## CaAl3B [P2_1/m, monoclinic]
ML-r2SCAN results
CIE L*: 82

## Sc2Mg2PtAuPd2 [P-4m2, tetragonal]
ML-r2SCAN results
CIE L*: 77

## ZrZnRh [P63/mmc]
ML-r2SCAN results
CIE L*: 78

## Sc2CuGa [Fm-3m, cubic]
ML-r2SCAN results
CIE L*: 73

## La3Ru2Ga3 [C2/m, monoclinic]
ML-r2SCAN results
CIE L*: 79

## Ti8Ga3Cu3Sn2 [Pmmm, orthorhombic]
ML-r2SCAN results
CIE L*: 76

## ZrTiNS [P-6m2, hexagonal]
ML-r2SCAN results
CIE L*: 75

## NiAsPd3Au20 [R3m, rhombohedral]
ML-r2SCAN results
CIE L*: 82

## Tb2V2C3 [C2/m, monoclinic]
ML-r2SCAN results
CIE L*: 71

## jacutingaite (HgPt2Se3)
ML-r2SCAN+rVV10 results
CIE L*: 74

## Sc4PtAu3 [Pmm2, orthorhombic]
ML-r2SCAN results
CIE L*: 77

## BaLaRh [R-3m, rhombohedral]
ML-r2SCAN results
CIE L*: 72

## Y2RuCu [P4/mmm, tetragonal]
ML-r2SCAN results
CIE L*: 76

## Cu2Se3S [Pm, monoclinic]
ML-r2SCAN results
CIE L*: 57

## La2YIr [Pnma]
ML-r2SCAN results
CIE L*: 78

## PdNiAgIn [F-43m, cubic]
ML-r2SCAN results
CIE L*: 80

## Sc6Fe2Cu [Immm, orthorhombic]
ML-r2SCAN results
CIE L*: 78

## Y2Pd4AlSn3 [P-4m2, tetragonal]
ML-r2SCAN results
CIE L*: 75

## SrZn2SnAl [I4mm, tetragonal]
ML-r2SCAN results
CIE L*: 79

## La2Pd2Ir5 [R-3m]
ML-r2SCAN results
CIE L*: 83

## Ti2Mn4BiPd6W2 [C2/m]
ML-r2SCAN results
CIE L*: 80

## La2ScIn3 [P4/mmm, tetragonal]
ML-r2SCAN results
CIE L*: 81

## Sc5Pd4Ag [P4/mmm, tetragonal]
ML-r2SCAN results
CIE L*: 70

## La14VFeNiAg2Sn2 [C2, monoclinic]
ML-r2SCAN results
CIE L*: 81